| crystal | symmetry | method | second-order elastic constant C13 [GPa] |
|---|---|---|---|
| monoclinic Sr₂YSi₂ | C2/m, #12 | ML-r2SCAN | 22 |
| monoclinic Ta₂GeSb₂Te₅Se₂ | C2, #5 | ML-r²SCAN+rVV10 | 14 |
| hexagonal Sc₃AgAl₃Ge₂ | P-62m, #189 | ML-r2SCAN | 66 |
| tetragonal Zr₄CoPt | P4/mcc, #124 | ML-r2SCAN | 99 |
| tetragonal VCuZn₂ | P4/mmm, #123 | ML-r2SCAN | 112 |
| orthorhombic SrMgCuF₆ | Pbca, #61 | ML-r²SCAN+U | 53 |
| orthorhombic MgPt₂Sn₂ | Pmmn, #59 | ML-r2SCAN | 94 |
| orthorhombic CuCsAsO₄ | Imma, #74 | ML-r²SCAN+U | 29 |
| SiB2PbS6 | P1 | ML-r²SCAN+rVV10 | 22 |
| rhombohedral Ti₂LaN | R-3m, #166 | ML-r2SCAN | 50 |
| Al2Si2O7 | C2/m | ML-r2SCAN | 127 |
| trigonal Y₄SnAsSeS₃ | P-3m1, #164 | ML-r²SCAN+rVV10 | 43 |
| MnCrRu | P1 | ML-r2SCAN | 83 |
| BaSrCu4Te4 | P21/m | ML-r²SCAN+rVV10 | 34 |
| triclinic Ta₃AlGa₂Fe₃Rh₃ | P1, #1 | ML-r2SCAN | 148 |
| tetragonal Sb₃Pd₃O₁₀ | I4mm, #107 | ML-r2SCAN | 100 |